# ML estimates

SmOSe (space group #64)
functional: ML-DFT-r2SCAN
bulk elastic modulus: 98 GPa

GdKFr2B2O6 (space group #1), calculated at 300 K
functional: ML-DFT-r2SCAN
monoisotopic lattice thermal conductivity: 0.73 W m-1 K-1

GdTaO4(001) with an Al(110) overlayer
functional: ML-r2SCAN+rVV10 with HSE06 band edges
remark: this method failed a lab check; 4f levels left out
n-type Schottky barrier: 0.76 eV

G-phase Co16Zr6Ge7(110) surface
functional: ML-RPBE
adsorption energy of atomic oxygen at the GGA-RPBE level: -2.38 eV

rutile-structured ZnF2(110)/Au(111) interface
functional: ML-r2SCAN+rVV10 with HSE06 band edges
n-type Schottky barrier: 1.50 eV

yttrium niobate (YNbO4) (space group #15), In-for-O substitution, optimal growth conditions for forming the defect
functional: ML-r2SCAN with HSE06 band edges
remark: further charges may be stable
E_form (EF at midgap): 2.67 eV

amorphous W–Zr–Nb–B alloy (69 at.% W, 8 at.% Zr, 6 at.% Nb and 17 at.% B)
functional: ML-DFT-r2SCAN
remark: a learned potential made the glass; the modulus is about 15% above a fully relaxed glass's
Young's modulus of elasticity: 222 GPa

YB6(111)/AgGaS2(101)
functional: ML-r2SCAN+rVV10
remark: this method failed a lab check
ideal work of separation (W_sep): 0.93 J/m2

junction between Ge and Al0.625Ga0.375As0.6875P0.3125 grown on AlAs(001)
functional: ML-HSE06 + spin-orbit coupling
remark: this method failed a lab check
ΔEv (first layer relative to the second layer): 1.07 eV

Fm-3m Ir(100) on I4/mcm RbN3(001)
functional: ML-r2SCAN+rVV10 with HSE06 band edges
remark: this method failed a lab check
n-type Schottky barrier: 3.43 eV

iron disilicide (FeSi2) (space group #140)
functional: ML-DFT-PBEsol
electrical resistivity at 300 K: 33.9 μΩ·cm

amorphous La64Si30In6 oxynitride with 24% N
functional: an ML model of a learned potential
density: 5.38 g/cm3

P(010)/Mg3Nb6O11(0001) interface
functional: ML-r2SCAN+rVV10 with HSE06 band edges
ΔEv (film relative to the substrate): 0.35 eV

Ag3Sn(100)/InPO4(010)
functional: ML-r2SCAN+rVV10
remark: this method failed a lab check
ideal work of separation (W_sep): 1.00 J/m2

WN(0001)/Pt3Ge2(001)
functional: ML-r2SCAN+rVV10
remark: this method failed a lab check
ideal work of separation (W_sep): 4.22 J/m2

SnTi2CaO6 (space group #38)
functional: ML-r2SCANh
total (electronic + ionic) dielectric constant: 19.4

amorphous Ge24Sb23Al53
functional: ML-r2SCAN with HSE06's shift
remark: a learned potential made the glass; this method failed a lab check
predicted optical band gap Eg from the Tauc plot: 1.20 eV

Mn3Nb2Ru3Pt2 (space group P3m1)
functional: ML-DFT-r2SCAN
bare plasma frequency ωpl: 2.30 eV

Fr2CeU2S6 (space group C2/m)
functional: ML-DFT-HSE06
predicted bandgap: 0.27 eV

MoNb3C6O9 (space group #2), neutral vacancy on the Mo sublattice, Mo-rich conditions
functional: ML-r2SCAN+U
E_f: 3.89 eV

ZnAl2S4 bilayer
functional: ML-r2SCAN+rVV10
remark: this method failed a lab check
work of adhesion (Wad): 0.449 J/m2

amorphous Ti42Ta41Hf17 oxide
functional: ML-r2SCAN+rVV10
remark: a learned potential made the glass
Young's modulus of elasticity: 109 GPa

K(110) on ZnTiO3(0001) (ilmenite structure)
functional: ML-r2SCAN+rVV10
remark: this method failed a lab check
separation work: 1.07 J/m2

BiAs3RhAu(210) surface (space group #123)
functional: ML-RPBE
adsorption energy of atomic nitrogen at the GGA-RPBE level: 1.32 eV

Ta4Hf3LiB12 (space group #166)
functional: ML-r2SCAN+rVV10
predicted bandgap: 0.00 eV

PdLiNaSe2 (space group #36), Co-for-Li substitution, optimal growth conditions for forming the defect
functional: ML-r2SCAN+rVV10 with HSE06 band edges
remark: further charges may be stable
E_form (EF at midgap): 0.57 eV

wurtz-stannite MgCu2SiS4, Cu(i) migration, ion charge: 1, path: the easiest
functional: ML-r2SCAN on a learned potential's paths
E_mig: 0.17 eV

rhombohedral perovskite-structured LaAlO3(11−20)/Ni(111) interface
functional: ML-r2SCAN+rVV10
remark: this method failed a lab check
separation work: 1.47 J/m2

DyNaF4 (space group #1)
functional: ML-DFT-r2SCAN
electronic part of the relative permittivity at the r²SCAN level: 2.27

a-Ni–Ge–Te–S (33 at.% Ni, 16 at.% Ge, 16 at.% Te and 35 at.% S)
functional: ML-r2SCAN+rVV10
remark: a learned potential made the glass
formation energy per atom (E_form): -0.21 eV atom⁻¹

Cr2Zn6S9(2-1-16) surface (space group #148)
functional: ML-DFT-r2SCAN
ionization energy: 5.72 eV

LaNaRb2Sb2 (space group #72)
functional: ML-r2SCAN+rVV10
ΔHf: -0.87 eV atom⁻¹